Within ML-r2SCAN+rVV10, the (130) surface of orthorhombic Mg<sub>3</sub>Ca<sub>4</sub>Sb<sub>4</sub> in #71 is found to have a surface energy γ of 0.6 J m⁻².
the Sc<sub>5</sub>Si<sub>3</sub>/3C-SiC(100) contact was studied in ML-r2SCAN with HSE06 band edges (remark: this method failed a lab check), where its Schottky barrier to the conduction band equals 0.3 eV.
A dilute Ni solute in Ga in I4/mmm was studied in ML-r2SCAN, where its dissolution energy from the elemental solute equals -0.1 eV.
Within ML-r2SCAN+rVV10, monolayer PtTe2 on VS2 is found to have an ideal work of separation (unrelaxed) of 0.3 J m⁻².
orthorhombic KTl<sub>2</sub>TiBr<sub>6</sub> in #29 was studied in ML-r2SCAN+U+rVV10, where its hole eff. mass equals 6 m0.
Within ML-HSE06 with spin–orbit coupling, the ZnSe<sub>1−x</sub>Te<sub>x</sub> (x = 0.0625)/ZnS<sub>1−x</sub>Se<sub>x</sub> (x = 0.8125) heterojunction on a (001) ZnS<sub>0.25</sub>Te<sub>0.75</sub> substrate (remark: this method failed a lab check) is found to have a valence band lineup (ZnSe<sub>0.9375</sub>Te<sub>0.0625</sub> measured from ZnS<sub>0.1875</sub>Se<sub>0.8125</sub>) of 0.1 eV.
Within ML-r2SCAN+rVV10, Sr<sub>0.5</sub>W<sub>0.45</sub>B<sub>0.05</sub>O<sub>x</sub> glass (remark: a learned potential made the glass) is found to have a density ρ of 5.4 g/cc.
Within ML-r2SCAN, the (100) surface of Ti6RhBi in Pm-3 is found to have a surface energy γ of 1.7 J m⁻².
Within ML-HSE06, tetragonal Fe<sub>3</sub>CS<sub>4</sub> in #121 is found to have a predicted energy gap of 1.3 eV.
The (10-11) surface of SbI3 in R-3 was studied in ML-r2SCAN+rVV10, where its surface energy γ equals 0.2 J m⁻².
Within ML-r2SCAN, orthorhombic Sr<sub>2</sub>PdCu<sub>3</sub> in #51 is found to have a G of 23 GPa.
Within ML-r2SCAN, Ti<sub>0.55</sub>La<sub>0.35</sub>Zn<sub>0.1</sub>O<sub>x</sub> glass (remark: a learned potential made the glass) is found to have a static dielectric constant of 25.